{"formula": "SrWAs", "sg": "P4/m", "xc": "ML-r²SCAN+rVV10", "predicted VBM–CBM gap [eV]": 0.00}
{"formula": "monoclinic Th2HfO6", "sg": "P21/c, No. 14", "case": "Th(Hf) defect", "xc": "ML-DFT-HSE06", "remark": "further charges may be stable", "(0/1−) acceptor level above the valence band [eV]": 5.42}
{"formula": "tetragonal Sc2CuO4", "sg": "I4/mmm, No. 139", "xc": "ML-DFT-r2SCAN", "remark": "without LO-TO splitting", "ω_max(Γ) [cm-1]": 644}
{"formula": "melt-quenched amorphous SiBAlNaOx (Si:B:Al:Na = 56:19:13:12)", "xc": "ML-r²SCAN+rVV10", "remark": "a learned potential made the glass", "ρ [g/cm³]": 2.22}
{"formula": "monoclinic BaS2F10", "sg": "C2/c, No. 15", "xc": "ML-DFT-HSE06", "predicted VBM–CBM gap [eV]": 6.36}
{"formula": "Sr2CaIn2P4", "sg": "C2/m", "xc": "ML-r²SCAN+rVV10", "effective hole mass [mₑ]": 0.59}
{"formula": "rhombohedral Ba3Ni5Ir15W12Au", "sg": "R-3m, No. 166", "xc": "ML-DFT-r2SCAN", "ΔH_f [eV atom⁻¹]": -0.25}
{"formula": "cubic Pt(111)/tetragonal Cu2HgSiTe4(001)", "xc": "ML-r²SCAN+rVV10 with HSE06 band edges", "remark": "this method failed a lab check", "n-type Schottky barrier [eV]": 0.30}